Values estimated by a neural network for possibly hypothetical materials (not simulated directly).

crystal & symmetry & case & method & result \\
\hline
Sr$_{2}$Ir$_{3}$Pt$_{3}$Rh$_{2}$(112) slab & I4mm & - & ML-r2SCAN & adsorption energy of CO by r2SCAN -2.80 eV \\
CoRuO$_{3}$(01-12) slab & R-3c & - & an ML model of the study of adsorption in HSE06 (starting from r2SCAN's structures) & adsorption energy of NH3 by HSE06 -1.31 eV \\
Nb$_{5}$W$_{3}$(100) slab & Im-3m & - & ML-RPBE & adsorption energy of OH by RPBE -1.62 eV \\
Si$_{8}$N$_{5}$(010) slab & Pc & - & ML-RPBE & adsorption energy of COOH by RPBE -1.29 eV \\
Y$_{2}$CoGa(110) slab & F-43m & - & ML-r2SCAN & adsorption energy of O by r2SCAN -3.12 eV \\
ScGaCr2O6 & P21/m & (211) surface & an ML model of the study of adsorption in HSE06+D4 (starting from r2SCAN's structures) & adsorption energy of H2O by HSE06+D4 -1.58 eV \\
Zn$_{3}$Ge$_{2}$(101) slab & P4$_{2}$/nmc & - & an ML model of the study of adsorption in HSE06+D4 (starting from r2SCAN+rVV10's structures) & adsorption energy of H by HSE06+D4 -0.01 eV \\
MnMoN(001) slab & P4/nmm & - & ML-RPBE & adsorption energy of CO by RPBE -0.56 eV \\
ZrIr$_{7}$(331) slab & Fm-3m & - & an ML model of the study of adsorption in HSE06+D4 (starting from r2SCAN's structures) & adsorption energy of N by HSE06+D4 -0.98 eV \\
Ni$_{3}$RhGe$_{8}$(111) slab & Pm-3m & - & ML-RPBE & adsorption energy of H by RPBE 0.27 eV \\
W$_{2}$MoN$_{5}$(30-31) slab & P6$_{3}$/mmc & - & ML-r2SCAN & adsorption energy of O by r2SCAN -0.74 eV \\
CaMnSnO4 & Imma & (101) surface & ML-RPBE & adsorption energy of H by RPBE -0.27 eV \\
Sc$_{4}$NiGe$_{8}$(010) slab & Pmm2 & - & ML-r2SCAN & adsorption energy of S by r2SCAN -2.05 eV \\
SrNi$_{5}$(10-10) slab & P6/mmm & - & ML-r2SCAN & adsorption energy of S by r2SCAN -3.11 eV \\
SnPbSe2S2 & Cc & (100) surface & ML-r2SCAN & adsorption energy of F by r2SCAN 0.62 eV \\
W6Mo3Cr & Cm & (11-1) surface & ML-RPBE & adsorption energy of HCOO by RPBE -2.26 eV \\
Mn$_{16}$Ni$_{47}$B(001) slab & I4/mmm & - & ML-RPBE & adsorption energy of OH by RPBE -0.28 eV \\
K$_{5}$Al$_{5}$In(0001) slab & P-6m2 & - & an ML model of the study of adsorption in HSE06 (starting from r2SCAN's structures) & adsorption energy of NH3 by HSE06 -0.38 eV \\
SrPt2Ge2 & P21/c & (100) surface & ML-RPBE & adsorption energy of CH3 by RPBE 0.74 eV \\
PrInO$_{2}$(0001) slab & R-3m & - & ML-RPBE & adsorption energy of Cl by RPBE -0.43 eV \\
LaZnInS$_{3}$(210) slab & Pnma & - & ML-RPBE & adsorption energy of C by RPBE 4.53 eV \\
Ti$_{6}$Al$_{4}$Cr$_{8}$InNi$_{6}$As$_{5}$(001) slab & P-1 & - & ML-r2SCAN & adsorption energy of H2O by r2SCAN -0.85 eV \\
Pt$_{2}$TiSi(110) slab & Fm-3m & - & ML-RPBE & adsorption energy of C by RPBE 2.26 eV \\
Mg$_{2}$CuZn$_{3}$(20-23) slab & P6$_{3}$/mmc & - & an ML model of the study of adsorption in HSE06+D4 (starting from r2SCAN's structures) & adsorption energy of Cl by HSE06+D4 -1.90 eV \\
NiCoCrVO$_{6}$(21-31) slab & R-3 & - & an ML model of the study of adsorption in HSE06+D4 (starting from r2SCAN's structures) & adsorption energy of OH by HSE06+D4 -0.01 eV \\
Hf6CoRu5 & Immm & (107) surface & ML-RPBE & adsorption energy of CO by RPBE -1.98 eV \\
Pt$_{3}$SnBi$_{5}$(10-10) slab & P31m & - & ML-r2SCAN & adsorption energy of H by r2SCAN -0.06 eV \\
Ti2N3 & C2/m & (001) surface & ML-RPBE & adsorption energy of H by RPBE -0.71 eV \\
Ba$_{3}$Ni(010) slab & Pnma & - & an ML model of the study of adsorption in HSE06+D4 (starting from r2SCAN's structures) & adsorption energy of COOH by HSE06+D4 -2.36 eV \\
Cr$_{2}$InC(0001) slab & P6$_{3}$/mmc & - & ML-RPBE & adsorption energy of H by RPBE -0.90 eV \\
Na$_{2}$PdH$_{2}$(110) slab & I4/mmm & - & ML-RPBE & adsorption energy of Cl by RPBE -1.31 eV \\
Ca$_{6}$PdAg$_{5}$(100) slab & Cmmm & - & ML-r2SCAN & adsorption energy of NH3 by r2SCAN -0.74 eV \\